Compound	Theory	n-SBH [eV]
Ir(001) on BaF2(111) (fluorite structure)	ML-r2SCAN+rVV10 with HSE06 band edges	4.16
BaO-terminated cubic perovskite-structured BaSnO₃(001) with an Ir(001) overlayer	ML-r2SCAN+rVV10 with HSE06 band edges	-0.04
lithium niobate-structured LiTaO₃(112̄0) with a Tl(0001) overlayer	ML-r2SCAN+rVV10 with HSE06 band edges	0.88
Ca-terminated orthorhombic perovskite-structured CaTiO₃(010) with an In(101) overlayer	ML-r2SCAN+rVV10 with HSE06 band edges	0.70
rock salt-structured NaCl(110) with a La(111) overlayer	ML-r2SCAN+rVV10 with HSE06 band edges	1.36
matlockite-structured LaOBr(001) with an Au(111) overlayer	ML-r2SCAN+rVV10 with HSE06 band edges	2.13
olivine-structured BeAl₂O₄(100) with a Ta(110) overlayer	ML-r2SCAN+rVV10 with HSE06 band edges	4.34
orthorhombic perovskite-structured YAlO₃(010) with a CuAu(101) overlayer	ML-r2SCAN+rVV10 with HSE06 band edges	4.32
wolframite-structured MgWO₄(010) with a Pt₃Sn(111) overlayer	ML-r2SCAN+rVV10 with HSE06 band edges	1.31
Cr(110) on NaTaO3(001) (orthorhombic perovskite structure)	ML-r2SCAN+rVV10 with HSE06 band edges	0.02
ZrO₂(210) (polar orthorhombic hafnia type) with a Pt₃Sn(111) overlayer	ML-r2SCAN+rVV10 with HSE06 band edges	2.63
Nb(110) on LaOCl(001) (matlockite structure)	ML-r2SCAN+rVV10 with HSE06 band edges	1.31
X2 oxyorthosilicate-structured Y₂SiO₅(001) with a Rh(001) overlayer	ML-r2SCAN+rVV10 with HSE06 band edges	3.65
V(110) on BaF2(111) (fluorite structure)	ML-r2SCAN+rVV10 with HSE06 band edges	2.14
wolframite-structured MgWO₄(010) with a RuAl(110) overlayer	ML-r2SCAN+rVV10 with HSE06 band edges	0.68
monazite-structured LaPO₄(001) with an Os(0001) overlayer	ML-r2SCAN+rVV10 with HSE06 band edges	3.53